Values estimated by a neural network (not simulated directly):

Calculations on Au_O in monoclinic Sr2In2O5 [No. 12] with ML-r2SCAN with HSE06 band edges (remark: further charges may be stable) yield a charge-state transition level (+/0) under the CBM of 0.94 eV.

With ML-DFT-HSE06, we obtain for Si_i in monoclinic HfSiO4 (hafnium silicate) [No. 13] (remark: further charges may be stable) a charge-state transition level (+/0) under the CBM of 2.14 eV.

With ML-DFT-HSE06, we obtain for Cl_O in orthorhombic V2O5 (vanadium pentoxide) [No. 62] (remark: further charges may be stable) a charge-state transition level (+/0) under the CBM of 1.10 eV.

With ML-r2SCAN with HSE06 band edges, we obtain for Pt_Ra in tetragonal RaSm2PtO5 [No. 127] (remark: further charges may be stable; 4f levels left out) a charge-state transition level (+/0) under the CBM of 3.22 eV.

With ML-r2SCAN+rVV10 with HSE06 band edges, we obtain for Si_Ga in monoclinic Cu3Ga3Te4Se2 [No. 5] (remark: further charges may be stable) a charge-state transition level (+/0) under the CBM of 0.08 eV.

Calculations on Sb_Be in tetragonal BeIn2SnP4 [No. 121] with ML-r2SCAN with HSE06 band edges (remark: further charges may be stable) yield a charge-state transition level (+/0) under the CBM of 0.15 eV.

Calculations on Cr_Pd in monoclinic PdGeO4 [No. 12] with ML-DFT-HSE06 (remark: further charges may be stable) yield a charge-state transition level (+/0) under the CBM of 2.62 eV.

With ML-r2SCAN with HSE06 band edges, we obtain for Co on Cd's site in ZnCdInS3 [Cm] (remark: further charges may be stable) a charge-state transition level (+/0) under the CBM of 1.72 eV.

Calculations on As_Sn in cubic ZrNiSn (zirconium nickel tin) [No. 216] with ML-DFT-HSE06 (remark: further charges may be stable) yield a charge-state transition level (+/0) under the CBM of 0.00 eV.

Calculations on In_Cd in rhombohedral CdZnTe2 [No. 160] with ML-DFT-HSE06 (remark: further charges may be stable) yield a charge-state transition level (+/0) under the CBM of 0.01 eV.

With ML-r2SCAN with HSE06 band edges, we obtain for Mn on Bi's site in CaBi2O6 [P-31m] (remark: further charges may be stable) a charge-state transition level (+/0) under the CBM of 1.47 eV.

Calculations on a vanadium dopant on a tin site in monoclinic Cu2CdSnTeSe3 [No. 8] with ML-r2SCAN+rVV10 with HSE06 band edges (remark: further charges may be stable) yield a charge-state transition level (+/0) under the CBM of 0.62 eV.